Rough figures, taken from calculations and perturbed at random.

Estimated hole barrier for CuAl2 on AlAs(110) (remark: this method failed its lab check) (approximate r2SCAN with HSE06 band edges): about 1.2 eV.
Turning to Cu on 3C-SiC(100) (remark: this method failed its lab check), the approximate r2SCAN with HSE06 band edges hole barrier amounts to 1.8 eV.
With approximate r2SCAN with HSE06 band edges, the hole barrier for YGe on AlAs(110) (remark: this method failed its lab check) is 0.7 eV.
For NbZn3 on Ga2AsP(110) (remark: this method failed its lab check), the approximate r2SCAN with HSE06 band edges hole barrier is about 0.92 eV.
The approximate r2SCAN with HSE06 band edges data give the hole barrier for VB on Ge(100) (remark: this method failed its lab check) as about -0.64 eV.
The entry for TiO2(110) (P42/mnm) contacted by PtIn2(110) (remark: this method failed a lab check: a barrier's change between two metals on one substrate) records the approximate r2SCAN+rVV10 with HSE06 band edges hole barrier as about 2.96 eV.
With the approximate r2SCAN+rVV10 with HSE06 band edges functional, the hole barrier for ZnCN2(110) contacted by NiS(11-20) (remark: this method failed a lab check: a barrier's change between two metals on one substrate) works out to about 1.44 eV.
When As2O5(101) contacted by NiSb2(110) (remark: this method failed a lab check: a barrier's change between two metals on one substrate) is treated with approximate r2SCAN+rVV10 with HSE06 band edges, the hole barrier is 3.54 eV.
The approximate r2SCAN with HSE06 band edges number for the hole barrier of Zr2Si on CdTe(001) (remark: this method failed its lab check) is about 0.23 eV.
Density functional theory with approximate r2SCAN with HSE06 band edges puts the hole barrier for PtGe on β-Ga2O3(001) (remark: this method failed its lab check) at 3.41 eV.
Method: approximate r2SCAN with HSE06 band edges; property: hole barrier; structure: NbCr2 on Ge(100) (remark: this method failed its lab check); value: about 0.16 eV.
